Machine-learning estimates, not calculations

We ran ML-predicted r2SCAN on vacancy-mediated Sr_Si (V_Si partner) carrying total charge -2 in Si in Fd-3m (diamond-cubic) and found that its kinetic barrier to long-range diffusion is 2.61 eV.